Rough figures, taken from calculations and perturbed at random

formula, case, functional, remark, result
baddeleyite (ZrO2), 1NN complex of F at an interstitial site with substitutional Y on the Zr site, approximate HSE06, Y_Zr–F_i(0) can rearrange into a lower defect; the host may rearrange around Y_Zr–F_i(0); Y_Zr–F_i can rearrange into a lower defect, location of ε(0/-2) above the valence band edge 1.99 eV
monoclinic HfO2, V_Hf vacancy next to an oxygen vacancy, approximate HSE06, v_Hf–v_O(-4) may not be converged; v_Hf(-4) may not be converged, binding energy at E_F = the conduction band's bottom -0.42 eV